Properties predicted by machine learning for possibly hypothetical materials:

* amorphous Si64Ti20La16 oxide: an ML model of a learned potential volumetric mass density 3.2 g/cm^3
* cubic As6Pt7Sc4 in Im-3m, #229: ML-GGA-PBEsol enthalpy of formation -0.8 eV/atom
* amorphous Hf72Mo21Sc7 oxynitride with 25% N: ML-r²SCAN+rVV10 (remark: a learned potential made the glass) volumetric mass density 8.5 g/cm^3
* tetragonal Ca11KSb6 in P4/nmm, #129: ML-r²SCAN+D4 estimated band gap 0.0 eV
* AlGaSb2(110) contacted by Sc: ML-r²SCAN with HSE06 band edges (remark: this method failed a lab check) n-type Schottky barrier 0.2 eV
* orthorhombic Ga4Mg4Ni3 in Immm, #71, (011) face: ML-r²SCAN work function Φ 3.7 eV
* PbHf0.5Sn0.5O3/KTaO3 on YScO3(001): an ML model of a dielectric-dependent hybrid with spin–orbit coupling (remark: this method failed a lab check) conduction band offset of the second layer with respect to the first layer -0.3 eV
* MnBi3 in P-1: ML-r²SCAN enthalpy of formation 0.0 eV/atom
* amorphous Ge54Al24Zn15Hf7 oxide: ML-r²SCAN+rVV10 (remark: a learned potential made the glass) formation energy -2.2 eV/atom
* tetragonal Cu4GaSiZn2 in P4/mmm, #123: ML-r²SCAN estimated band gap 0.0 eV
* monoclinic Cs2Li2NpSe4 in C2/m, #12, (11-3) face: ML-r²SCAN+rVV10 VBM depth below vacuum 4.1 eV
* rhombohedral MgO6Sn2Zn in R3, #146: ML-r²SCAN (remark: without LO-TO splitting) ω_max(Γ) 651 cm⁻¹
* I4/m Hf5Te4(110) on P21 Te2O5(001): ML-r²SCAN+rVV10 (remark: this method failed a lab check) work of separation 1.8 J m⁻²
* orthorhombic ClOY in Pmmn, #59: ML-HSE electronic contribution to the dielectric constant 3.1
* orthorhombic Ca16Ir3La8Ru9 in Imm2, #44: ML-r²SCAN ħω_p 1.7 eV
* Rb2CuO2 in Immm, (011) surface: an ML model of the study of adsorption in HSE06+D4 (starting from r²SCAN's structures) O* adsorption energy ΔE_ads (hybrid DFT, HSE06+D4) 2.3 eV
* Al49Sb22Te29 glass: ML-r²SCAN (remark: a learned potential made the glass) zero-frequency dielectric constant 16
* Rb2Sn(SH)6 in R-3: ML-r²SCAN+rVV10 hole eff. mass 2.7 m₀
* trigonal GeTe2 in P-3m1, #164, (01-13) face: ML-r²SCAN+D4 work function Φ 4.9 eV
* tetragonal MgSc2Si2 in P4/mbm, #127, (310) face: ML-r²SCAN work function Φ 3.9 eV
* tetragonal MnNd2O2Se2 in P-4m2, #115: ML-HSE (remark: 4f levels left out) estimated band gap 3.2 eV
* ZrW2O8 in P213, Rh on W's site: ML-HSE (remark: further charges may be stable) acceptor ionization energy (−/0) 2.0 eV
* AlN(10-10) contacted by ZrPd3: ML-r²SCAN interfacial energy σ 2.1 J m⁻²
* ZnGa2O4(100) (Fd-3m)/NdBO3(101) (Pnma) junction: ML-r²SCAN+rVV10 with HSE06 band edges (remark: 4f levels left out) valence band offset of the film with respect to the substrate -0.6 eV
* LaIr2 on AlGaN2(000-1): ML-r²SCAN with HSE06 band edges (remark: this method failed a lab check) n-type Schottky barrier 2.4 eV
* triclinic Al6CoO12Pd2 in P1, #1, at T = 300 K: ML-r²SCAN+U lattice thermal conductivity κ_pure of isotopically pure material 17 W/m-K
* orthorhombic La4RuTe3 in Ibam, #72, (130) face: ML-r²SCAN work function Φ 3.0 eV
* F-43m LiZnN(110) on R-3m Bi2GeTe4(0001): ML-r²SCAN+rVV10 with HSE06 band edges valence band offset of the film with respect to the substrate 0.3 eV
* monoclinic In7SiZn4 in C2/m, #12: ML-r²SCAN estimated band gap 0.0 eV
* a-B0.9Al0.1O1.5 on a ML MoTe2 substrate: ML-r²SCAN with hybrid band edges (remark: a learned potential made the glass; this method failed a lab check) conduction band offset (CBO, the insulator minus the semiconductor) 2.9 eV
* trigonal Ba2Br10Hg in P31m, #157: ML-r²SCAN+U (remark: without LO-TO splitting) ω_max(Γ) 210 cm⁻¹
* triclinic K2Cu2Si4O11·2H2O in P-1, #2: ML-HSE electronic contribution to the dielectric constant 2.5